Properties predicted by machine learning for materials that may not exist (not first-principles results)

Calculations on NbZn2Ni12SbO19 (P42nm) with ML-r2SCAN+U yield an estimated VBM–CBM gap of 2.32 eV. With ML-r2SCAN meta-GGA, we obtain for Sr2Ti8Ga3SiGe (Pc) an estimated VBM–CBM gap of 0.00 eV. Calculations on Zr5W11TcSbO48 (Cm) with ML-r2SCAN+rVV10 yield an estimated VBM–CBM gap of 1.71 eV. Calculations on Zr2O3(SeO4) (Ibam) with ML-r2SCAN+rVV10 yield an estimated VBM–CBM gap of 3.51 eV.